Properties predicted by machine learning for materials that may not exist:

With ML-r2SCAN+D3, we obtain for glassy GeSbS (atomic ratio Ge:Sb:S = 22:32:46) (remark: a learned potential made the glass) a predicted band gap E$_g$ excluding band-tail states of 1.48 eV.
With ML-HSE06, we obtain for amorphous Al53Se47 oxynitride with 5% N (remark: a learned potential made the glass) a predicted E$_g$ (with band tails) of 4.39 eV.
With ML-r2SCAN+D3, we obtain for glassy GeAsSe (atomic ratio Ge:As:Se = 19:28:53) (remark: a learned potential made the glass) a predicted band gap E$_g$ excluding band-tail states of 1.62 eV.
Calculations on amorphous Sb12Ge10Se48Te30 with ML-r2SCAN+D3 (remark: a learned potential made the glass) yield a predicted band gap E$_g$ excluding band-tail states of 1.21 eV.
With ML-r2SCAN, we obtain for glassy Al–Si–Y–O (16.5 at.% Al, 12 at.% Si, 9 at.% Y and 62.4 at.% O) (remark: a learned potential made the glass) a predicted E$_g$ (with band tails) of 4.50 eV.
With ML-HSE06, we obtain for glassy Al–Si–Y–O–N (25.6 at.% Al, 10.8 at.% Si, 3.6 at.% Y, 49.2 at.% O and 10.8 at.% N) (remark: a learned potential made the glass) a predicted E$_g$ (with band tails) of 4.50 eV.
Calculations on amorphous Sb oxynitride with 17% N with ML-HSE06 (remark: a learned potential made the glass) yield a predicted E$_g$ (with band tails) of 2.83 eV.
With ML-r2SCAN, we obtain for glassy Si–Sc–Y–O (28.5 at.% Si, 3.1 at.% Sc, 2.7 at.% Y and 65.7 at.% O) (remark: a learned potential made the glass) a predicted E$_g$ (with band tails) of 4.72 eV.
Calculations on glassy Si–La–Mg–O (21 at.% Si, 13 at.% La, 2.2 at.% Mg and 63.8 at.% O) with ML-HSE06 (remark: a learned potential made the glass) yield a predicted E$_g$ (with band tails) of 5.77 eV.
With ML-r2SCAN+D3, we obtain for glassy GeSiAsTeSe (atomic ratio Ge:Si:As:Te:Se = 19:14:21:12:34) (remark: a learned potential made the glass) a predicted band gap E$_g$ excluding band-tail states of 1.44 eV.
Calculations on amorphous Sb85Ba15 oxide with ML-r2SCAN (remark: a learned potential made the glass) yield a predicted E$_g$ (with band tails) of 2.50 eV.
Calculations on amorphous As38Si10Te32S20 with ML-HSE06 (remark: a learned potential made the glass) yield a predicted band gap E$_g$ excluding band-tail states of 1.79 eV.
Calculations on amorphous Ga16As43S41 (at.%) with ML-r2SCAN+D3 (remark: a learned potential made the glass) yield a predicted band gap E$_g$ excluding band-tail states of 1.59 eV.
With ML-r2SCAN, we obtain for amorphous Si56Al22Y14Ti8 oxynitride with 36% N (remark: a learned potential made the glass) a predicted E$_g$ (with band tails) of 2.41 eV.
Calculations on amorphous Ga74Y26 oxynitride with 40% N with ML-HSE06 (remark: a learned potential made the glass) yield a predicted E$_g$ (with band tails) of 3.28 eV.
With ML-HSE06, we obtain for amorphous Si74Ta18Al8 oxynitride with 30% N (remark: a learned potential made the glass) a predicted E$_g$ (with band tails) of 3.49 eV.
With ML-HSE06, we obtain for glassy GeSiSe (atomic ratio Ge:Si:Se = 18:19:63) (remark: a learned potential made the glass) a predicted band gap E$_g$ excluding band-tail states of 2.50 eV.
Calculations on glassy GeAsSe (atomic ratio Ge:As:Se = 21:6:73) with ML-r2SCAN+D3 (remark: a learned potential made the glass) yield a predicted band gap E$_g$ excluding band-tail states of 1.78 eV.
Calculations on amorphous Ti39Ta37Si24 oxide with ML-HSE06 (remark: a learned potential made the glass) yield a predicted E$_g$ (with band tails) of 4.35 eV.
With ML-HSE06, we obtain for amorphous As20Te19Ge14S47 (remark: a learned potential made the glass) a predicted band gap E$_g$ excluding band-tail states of 2.17 eV.
With ML-HSE06, we obtain for amorphous Si64Al29Sr7 oxynitride with 25% N (remark: a learned potential made the glass) a predicted E$_g$ (with band tails) of 4.65 eV.
With ML-r2SCAN, we obtain for glassy Si–Mg–O (20.3 at.% Si, 19.5 at.% Mg and 60.2 at.% O) (remark: a learned potential made the glass) a predicted E$_g$ (with band tails) of 4.26 eV.
Calculations on glassy Sc–Si–In–Ti–O (22.2 at.% Sc, 9.8 at.% Si, 3.4 at.% In, 2.3 at.% Ti and 62.4 at.% O) with ML-r2SCAN (remark: a learned potential made the glass) yield a predicted E$_g$ (with band tails) of 3.66 eV.
With ML-r2SCAN+D3, we obtain for glassy SiAsTeS (atomic ratio Si:As:Te:S = 15:38:27:20) (remark: a learned potential made the glass) a predicted band gap E$_g$ excluding band-tail states of 1.46 eV.